These calculated values have been blurred a little, so none is exact

Compound & Space group & Case & Theory & Remark & Result \\
\hline
baddeleyite-type HfO2 & - & barium substituting for hafnium complexed with nitrogen substituting for oxygen (Ba_Hf–N_O) & approximate HSE06 & Ba_Hf–N_O(+4) may not be converged; the host may rearrange around Ba_Hf–N_O(+4); the host may rearrange around Ba_Hf(+1); a lower state of Ba_Hf(+1) may be missing; the host may rearrange around N_O(+6); N_O(+6) may not be converged & binding energy of the complex for Fermi level at the host's own trapped hole's level (isolated defects minus complex) 0.78 eV \\
GaN & - & sulfur substituting for nitrogen complexed with a vacant gallium site (S_N–Va_Ga) & approximate HSE06 & S_N–v_Ga can rearrange into a lower defect & (-/2-) double acceptor level above the valence band 1.87 eV \\
AlN & - & sulfur substituting for nitrogen complexed with a vacant nitrogen site (S_N–Va_N) & approximate HSE06 & - & binding energy of the complex for EF = Ev + Eg/2 (isolated defects minus complex) -0.36 eV \\
beta-Si3N4 & - & carbon substituting for nitrogen complexed with germanium substituting for silicon (C_N–Ge_Si) & approximate HSE06 & - & (+/0) donor level above the valence band 0.96 eV \\
α-Al2O3 & R-3c & Ge on Al's site next to La on Al's site & approximate HSE06 & - & binding energy of the complex for Ge_Al^- + La_Al^0 ⇌ (Ge_Al–La_Al)^- (isolated defects minus complex) 0.08 eV \\
CdTe & - & hydrogen in an interstitial position complexed with hydrogen in an interstitial position (H_i–H_i) & approximate HSE06 & - & binding energy of the complex for H_i^- + H_i^+ ⇌ (H_i–H_i)^0 (isolated defects minus complex) 2.5 eV \\
BeO & P63mc & Zr migration by the interstitial mechanism, wurtzite, charge +2 & approximate r2SCAN & If the spin changes on the way, to 2 unpaired electrons, the barrier in r2SCAN could be as low as 1.98 eV & ΔEm for migration in the (0 0 1) plane 1.67 eV \\
4H-SiC & P63mc & F on C's site next to Ti on Si's site & approximate HSE06 & - & binding energy of the complex for F_C^+ + Ti_Si^0 ⇌ (F_C–Ti_Si)^+ (isolated defects minus complex) 1.39 eV \\
C & Fd-3m & O on C's site next to a vacancy of C & approximate HSE06 & - & (0/-) acceptor level above the valence band 2.97 eV \\
Si2N2O & Cmc21 & interstitial aluminum (Al_i) diffusion, orthorhombic, q=+1 & approximate r2SCAN & - & ΔEm ([0 0 1] direction) 0.86 eV \\
MgO & - & boron substituting for magnesium complexed with nitrogen substituting for oxygen (B_Mg–N_O) & approximate HSE06 & - & binding energy of the complex for neutral pair from neutral constituents (isolated defects minus complex) 5.07 eV \\
rhombohedral LaAlO3 & R-3c & calcium substituting for lanthanum complexed with a vacant oxygen site (Ca_La–Va_O) & approximate HSE06 & - & (2+/+) double donor level above the valence band -0.36 eV \\
ZnTe & - & interstitial nitrogen (N_i) diffusion, q=0, unpaired electrons: 1 & approximate r2SCAN & The search reached its limit of time before it had tried every likely hop, so a lower path is likelier than usual & migration energy (Em) for three-dimensional transport 1.06 eV \\
alpha-quartz SiO2 & P3221 & Hf on Si's site & approximate HSE06 & at or just beyond a band edge in HSE06 & (0/-) acceptor level above the valence band 7.72 eV \\
2H-WSe2 & - & molybdenum substituting for tungsten complexed with phosphorus substituting for selenium (Mo_W–P_Se) & approximate HSE06 & - & binding energy of the complex for neutral pair from neutral constituents (isolated defects minus complex) 0.01 eV \\
SrTiO3 & I4/mcm & As migration by the interstitial mechanism, tetragonal, charge +3 & approximate r2SCAN & At the highest saddle the closed shell isn't the lowest electronic state & migration energy (Em) for three-dimensional transport 2.22 eV \\
rutile SnO2 & - & gallium substituting for tin complexed with antimony substituting for tin (Ga_Sn–Sb_Sn) & approximate HSE06 & - & binding energy of the complex for p-type limit, EF = Ev (isolated defects minus complex) -0.14 eV \\
hexagonal La2O3 & P-3m1 & Hf on La's site next to Sr on La's site & approximate HSE06 & - & (+/0) donor level above the valence band 0.89 eV \\
Cu2O & Pn-3m & vacancy of Cu next to a vacancy of Cu & approximate HSE06 & - & binding energy of the complex for Va_Cu^- + Va_Cu^- ⇌ (Va_Cu–Va_Cu)^2- (isolated defects minus complex) -0.32 eV \\
InGaZnO4 & P2/m & aluminum substituting for gallium complexed with nitrogen substituting for oxygen (Al_Ga–N_O), atomically ordered alloy & approximate HSE06 & Al_Ga–N_O(+4) has rearranged away from the named sites; Al_Ga–N_O(+4) may not be converged; N_O(+4) may not be converged & binding energy of the complex for Al_Ga^0 + N_O^4+ ⇌ (Al_Ga–N_O)^4+ (isolated defects minus complex) 0.09 eV \\
bixbyite Y2O3 & - & calcium substituting for yttrium complexed with a vacant oxygen site (Ca_Y–Va_O) & approximate HSE06 & - & binding energy of the complex for Ca_Y^- + Va_O^2+ ⇌ (Ca_Y–Va_O)^+ (isolated defects minus complex) 0.68 eV \\
ZnO & - & chlorine substituting for oxygen complexed with sodium substituting for zinc (Cl_O–Na_Zn) & approximate HSE06 & a level of Na_Zn may be missing & binding energy of the complex for neutral pair from neutral constituents (isolated defects minus complex) 3.28 eV \\
diamond-cubic Ge & Fd-3m & Al on Ge's site next to Ga on Ge's site & approximate HSE06 & Al_Ge–Ga_Ge(-1) may not be converged & binding energy of the complex for Al_Ge^- + Ga_Ge^- + h⁺ ⇌ (Al_Ge–Ga_Ge)^- (isolated defects minus complex) -0.17 eV \\
β-Ga2O3 & - & beryllium substituting for gallium complexed with chlorine substituting for oxygen (Be_Ga–Cl_O) & approximate HSE06 & - & binding energy of the complex for neutral pair from neutral constituents (isolated defects minus complex) 4.58 eV \\